Ti alloyed with Br (T = 900 K); ML-r2SCAN; free energy of segregation to grain boundaries -0.5 eV
Si<sub>0.57</sub>Ta<sub>0.43</sub>O<sub>1.017</sub>N<sub>0.799</sub> glass; ML-r2SCAN with HSE06's shift (remark: a learned potential made the glass; this method failed a lab check); estimated Tauc gap 3.5 eV
Cu2AlTe3 (space group Cc); ML-r2SCAN+rVV10; bulk modulus 60 GPa
barium aluminate (space group P2<sub>1</sub>2<sub>1</sub>2<sub>1</sub>); ML-r2SCAN, quasi-harmonic to first order; mean linear thermal expansion at 300 K by r2SCAN 8 10⁻⁶/K
Lu<sub>4</sub>Hf<sub>3</sub>Se<sub>12</sub> (space group C2/m); ML-r2SCAN and r2SCAN+rVV10; static permittivity 20
Y<sub>5</sub>NbC<sub>6</sub>(110) surface (space group C2/m); ML-r2SCAN; work function 3.0 eV
Ir<sub>2</sub>ZrAl (space group P4/mmm); ML-r2SCAN; plasma frequency 5.8 eV
La<sub>2</sub>NiCoO<sub>6</sub> (space group R-3); ML-r2SCAN+U; estimated band gap 0.4 eV
ZnFe<sub>2</sub>O<sub>4</sub>(100)/K<sub>2</sub>PtS<sub>2</sub>(011); ML-r2SCAN+rVV10 with HSE06 band edges; valence offset (film less substrate) -1.5 eV
amorphous Ge37Si48Se15; ML-r2SCAN (remark: a learned potential made the glass); static dielectric constant 16
In0.0625Ga0.9375As0.6875Sb0.3125/Al0.75Ga0.25As0.9375Sb0.0625 on Zn0.6875Cd0.3125S(110); ML-HSE06 with spin–orbit coupling (remark: this method failed a lab check); hole barrier from the first layer into the second 0.8 eV
91.9HfO<sub>2</sub>–8.1Al<sub>2</sub>O<sub>3</sub> glass (mol%); ML-r2SCAN with HSE06's shift (remark: a learned potential made the glass; this method failed a lab check); estimated Tauc gap 5.5 eV
Sr<sub>5</sub>La<sub>3</sub>NbO<sub>12</sub> (space group P2<sub>1</sub>/m); ML-r2SCAN; hole mass 5 m_e
K<sub>3</sub>ScTe<sub>3</sub> (space group C2/m); ML-r2SCAN and r2SCAN+rVV10; static permittivity 7
MgAg<sub>2</sub>Ga<sub>5</sub> (space group Immm); ML-r2SCAN; energy of formation 0.0 eV per atom
bismuth orthosilicate (space group I-43d), one bismuth and one silicon atom with their lattice sites swapped, charge: 0; ML-r2SCAN; energy to exchange two nearby atoms 3.1 eV
Y2Al7Zn2Ga2 (space group C2/m); ML-PBEsol; energy of formation -0.3 eV per atom
HfZn3SnTeO10 (space group P21/c); ML-r2SCAN; mean electron mass 0.3 electron masses
lutetium stannate (space group Fd-3m), substitutional Zr impurity at the Lu site; ML-r2SCAN with HSE06 band edges (remark: further charges may be stable); transition level above valence band (0/-1) 4.2 eV
AgSc5S8 (space group F-43m); ML-r2SCAN; static permittivity 14
Cu (space group Fm-3m), dilute Co solute; ML-r2SCAN; heat of solution from its element 0.5 eV
AgTe (space group Fm-3m), neutral Te vacancy, Te-rich; ML-r2SCAN+rVV10; defect formation energy 0.8 eV
Pnnm RuSb2(010) on P4/nmm LaSF(001); ML-r2SCAN+rVV10 with HSE06 band edges; valence offset (film less substrate) 1.7 eV
Y<sub>4</sub>NiAl<sub>12</sub> (space group Im-3m); ML-r2SCAN; bulk modulus 88 GPa
GaCO<sub>3</sub> (space group Pnma), calculated at 300 K; ML-r2SCAN+U; isotopically pure lattice thermal conductivity 3 W/(m K)
Sr<sub>2</sub>In<sub>2</sub>Si<sub>3</sub> (space group C2/m); ML-r2SCAN; shear modulus 30 GPa
CaI<sub>2</sub>(0001) on a GaBO<sub>3</sub>(10-14) substrate; ML-r2SCAN+rVV10 (remark: this method failed a lab check); work of separation 0.2 J/m²
BaCuPb<sub>2</sub>(100) surface (space group Cmcm); ML-r2SCAN; work function 3.4 eV
Si<sub>0.55</sub>Ti<sub>0.45</sub>O<sub>1.714</sub>N<sub>0.19</sub> glass; ML-r2SCAN+rVV10 (remark: a learned potential made the glass); formation energy -2.9 eV/atom
Li<sub>2</sub>Ba<sub>4</sub>(O<sub>2</sub>)<sub>5</sub> (space group P2<sub>1</sub>/c); ML-r2SCAN; energy of formation -1.9 eV per atom
V4TeO10 (space group P42/m); ML-r2SCAN+U; bulk modulus 130 GPa
Co alloyed with Sr (T = 650 K); ML-r2SCAN; free energy of segregation to grain boundaries -2.0 eV